compound	symmetry	case	theory	remark	result
crystalline TaAlN2 on amorphous ZrO2 with 7 O/nm² between them	-	-	ML-r2SCAN	a learned potential made the glass; this method failed a lab check	metal gate effective work function 4.16 eV
Y₀.₅Bi₀.₅ScO₃–KNb₀.₅Sb₀.₅O₃ heterointerface, strained to BaHf₀.₅Sn₀.₅O₃ (001)	-	-	an ML model of a dielectric-dependent hybrid + spin-orbit coupling	this method failed a lab check	ΔEv (Y₀.₅Bi₀.₅ScO₃ relative to KNb₀.₅Sb₀.₅O₃) 0.73 eV
ScTaO₄(110)/CaUO₄(011̄2) interface	-	-	ML-r2SCAN+rVV10 with HSE06 band edges	-	ΔEv (ScTaO₄ relative to CaUO₄) -0.02 eV
Sn-Zn-Al-O glass (cation ratio Sn:Zn:Al = 49:28:23)	-	-	ML-r2SCAN	a learned potential made the glass	static k value 13.3
(101) OsGd₃O₇ surface	Cmcm	-	ML-r2SCAN+rVV10	-	VBM depth below vacuum 5.00 eV
Ag2Al2TeS3	C2	Sc on Al's site	ML-HSE06	further charges may be stable	(−/0) acceptor level above the valence band 2.60 eV
MgTl₆Te₄	P6₃mc	-	ML-HSE06	-	estimated bandgap energy 0.89 eV
ZnTe (zinc telluride)	P4/nmm	antisite zinc on the tellurium sublattice	ML-HSE06	further charges may be stable	(−/0) acceptor level above the valence band 1.03 eV